Rough figures, taken from calculations and perturbed at random

monoclinic HfO2 (P21/c), silicon replacing a hafnium atom next to an extra, interstitial copper atom by approximate HSE06 -> +2/+1 thermodynamic level (from VBM) 2.3 eV
α-Al2O3, F on O's site next to N on O's site by approximate HSE06 -> position of the +2/+1 level above the VBM 0.82 eV
hexagonal BN, Be_B-C_N pair by approximate HSE06 -> E(0/-1) − E_VBM 1.98 eV